crystal & functional & remark & separation work [J m-2] \\
\hline
I4/mmm Sr2TiO4(001) on P42/mnm TiO2(100) & ML-r2SCAN+rVV10 & this method failed a lab check & 0.46 \\
Na(110) on top of In$_{6}$WO$_{12}$(12-3-1) & ML-r2SCAN+rVV10 & this method failed a lab check & 1.45 \\